Estimates only: a machine-learned model predicted what each named method would give, and no value below is a calculation or measurement. Some random noise has been added.

Estimated segregation energy for an extra Cl atom between lattice sites at an interface site in the Sr/Si(111) stack (remark: an idealized interface) (ML-estimated r2SCAN): -2.34 eV.
According to ML-estimated r2SCAN, the segregation energy per dopant atom for Cu on Si(110) with interstitial N at the interface (remark: an idealized interface) equals -1.2 eV.
What does ML-estimated r2SCAN give for the interfacial segregation energy of Sb at a site normally held by Si located at the Si(001)/ScRu boundary (remark: an idealized interface)? -0.79 eV.
Checked the ML-estimated r2SCAN minimum segregation energy (interface minus semiconductor interior, at the most favourable site) for the LaCu2/Si(001) interface with C occupying one Si site (remark: an idealized interface) and got -1.1 eV.
The table lists the ML-estimated r2SCAN bulk-to-interface transfer energy (dopant energy at the best interface site minus that in the semiconductor) for an interstitial Cl atom at the plane of contact between Pb and Si(111) (remark: an idealized interface) as about -4.23 eV.
For reference, the ML-estimated r2SCAN interface segregation energy (lowest-energy interface site minus semiconductor bulk site) for substitutional C placed at the ZrGe (FeB type)-on-Ge(111) interface (remark: an idealized interface) is -1.5 eV.
For the Ni interstitial at the V3Ge/SiGe(001) interface (remark: an idealized interface), ML-estimated r2SCAN gives the dopant segregation energy (best interface site relative to the semiconductor interior, negative if the interface is preferred) as about -2.5 eV.
ML-estimated r2SCAN puts the dopant segregation energy for In on the Si sublattice at the interface of Si(110) with an overlayer of Pd2Ga (remark: an idealized interface) at -1.64 eV.
Estimated solute segregation energy (energy with the dopant at its preferred interface site less that with it in the semiconductor) for the B_i defect at the interface that Si(001) forms with Cr3Si (remark: an idealized interface) (ML-estimated r2SCAN): -1.68 eV.
The ML-estimated r2SCAN data give the segregation energy (dopant energy at the best interface site minus that inside the semiconductor) for the C_i defect at the buried interface of amorphous Ta0.7La0.3O2.2-covered Si(001) (remark: an idealized interface; a learned potential made the glass) as -1.47 eV.
With the ML-estimated r2SCAN functional, the interface segregation energy (referenced to the dopant inside the semiconductor, negative if the best interface site attracts it) for a substitutional Al atom at the interface between ZrGa (relaxed from COD 1522708) and Si(110) (remark: an idealized interface) works out to -1.2 eV.
System: a substitutional Zn atom sitting between the CaSi film and the Si(110) surface (remark: an idealized interface); functional: ML-estimated r2SCAN; interface segregation energy (lowest-energy interface site minus semiconductor bulk site): -1.35 eV.
